Estimated by a model fitted to DFT

formula  functional  remark  work of separation (WoS) [J/m²]
C15 YRh₂(111)/rhombohedral Y₂C(0001)  ML-estimated r2SCAN+rVV10  -  2.42
hexagonal Pm(0001)/trigonal PtSe₂(0001)  ML-estimated r2SCAN+rVV10  -  2.51
P4/mmm TiAlN2(001) [rock salt (100)] on I41/amd WB(001)  ML-estimated r2SCAN+rVV10  -  2.84
P6/mmm SrAg5(11-21) on I4/mmm TiAl3(112)  ML-estimated r2SCAN+rVV10  -  2.08
monoclinic HfTe₃(001)/cubic ZrRu(100)  ML-estimated r2SCAN+rVV10  -  2.77
rhombohedral NaScO₂(101̄4)/orthorhombic Ca₃SiO(100)  ML-estimated r2SCAN+rVV10  -  0.65
TiSi₂(001) [Fddd]/hexagonal Ta₂GaC(0001)  ML-estimated r2SCAN+rVV10  -  4.73
AlB2-type YSi₂(101̄1)/cubic SrS(100)  ML-estimated r2SCAN+rVV10  this method failed a lab check: work of separation  0.5
Pm-3m Ca3PN(100) on P4/nmm BaHCl(001)  ML-estimated r2SCAN+rVV10  -  0.48
tetragonal MgH₂(110)/hexagonal NaO(101̄0)  ML-estimated r2SCAN+rVV10  -  1.47
hexagonal Ta₂GaC(0001)/hexagonal CdS(0001)A  ML-estimated r2SCAN+rVV10  this method failed a lab check: work of separation  2.77
bcc Li(110)/cubic Ni₃Ge(111)  ML-estimated r2SCAN+rVV10  -  2.19
cubic Mo₃Ge(110)/cubic ScAl₃(110)  ML-estimated r2SCAN+rVV10  -  4.56
tetragonal TiH₂(101)/trigonal IrGe₄(0001)  ML-estimated r2SCAN+rVV10  -  2.19
Pm-3m SrTl(110) on Pm-3m HfRu(100)  ML-estimated r2SCAN+rVV10  -  2.66
λ-NdBO₃(101)/tetragonal Zr₃GeO₈(001)  ML-estimated r2SCAN+rVV10  -  1.57